{"formula": "MgS₁₋ₓSeₓ (x = 0.0625)/InₓGa₁₋ₓP (x = 0.5) interface grown on Zn₀.₁₈₇₅Cd₀.₈₁₂₅Se(001)", "xc": "ML-HSE06 + SOC", "remark": "this method failed a lab check", "ΔE_v (MgS₀.₉₃₇₅Se₀.₀₆₂₅ relative to In₀.₅Ga₀.₅P) [eV]": -1.74}